Estimated by a model fitted to DFT

the TmMg(100)/YPt₂(100) interface was studied in ML-r²SCAN+rVV10, where its work of interfacial separation equals 3.7 J/m^2.
the Ni₂Si(001)/Au(100) interface was studied in ML-r²SCAN+rVV10, where its work of interfacial separation equals 3 J/m^2.
Ce(111) on Mo2C(110) (ζ-Fe2N structure) was studied in ML-r²SCAN+rVV10 (remark: this method has passed no lab check, and failed one on pairs that react), where its work of separation (WoS) equals 4 J/m^2.
the LiGa(111)/TbHg(100) interface was studied in ML-r²SCAN+rVV10, where its work of interfacial separation equals 1.8 J/m^2.
the RuO₂(101)/Hf(0001) interface was studied in ML-r²SCAN+rVV10, where its work of interfacial separation equals 6 J/m^2.
Within ML-r²SCAN+rVV10, the CuAl(112̄)/SiC(110) [F4̄3m] interface (remark: this method failed a lab check: work of separation) is found to have a work of interfacial separation of 2.8 J/m^2.
Within ML-r²SCAN+rVV10, the Pd₃S(001)/β-Co(111) interface is found to have a work of interfacial separation of 2.9 J/m^2.
the Sn(101)/hexagonal C(0001) interface was studied in ML-r²SCAN+rVV10, where its work of interfacial separation equals 0.3 J/m^2.
Within ML-r²SCAN+rVV10, the Mo₃Ge(100)/HgI₂(001) interface (remark: this method failed a lab check: work of separation) is found to have a work of interfacial separation of 1.7 J/m^2.
the Y₅Ge₃(101̄0)/MgPd(110) interface was studied in ML-r²SCAN+rVV10, where its work of interfacial separation equals 2.4 J/m^2.
Within ML-r²SCAN+rVV10, the CdAs₂(100)/La₂O₂Te(101) interface is found to have a work of interfacial separation of 0.6 J/m^2.
the BaMgF₄(010)/Ge(110) interface was studied in ML-r²SCAN+rVV10, where its work of interfacial separation equals 0.4 J/m^2.
Fm-3m NdSb(100) on Pm-3m ThRh3(100) was studied in ML-r²SCAN+rVV10, where its work of interfacial separation equals 3 J/m^2.
Within ML-r²SCAN+rVV10, the YPd₃(100)/monoclinic MoTe₂(001) interface is found to have a work of interfacial separation of 1.6 J/m^2.
the RbLuSe₂(0001)/KLaO₂(0001) interface was studied in ML-r²SCAN+rVV10, where its work of interfacial separation equals 1 J/m^2.
Ta-terminated ε-Fe2N-structured Ta₂N(0001) covered by Ca(001) was studied in ML-r²SCAN+rVV10 (remark: this method has passed no lab check, and failed one on pairs that react), where its work of separation (WoS) equals 2.3 J/m^2.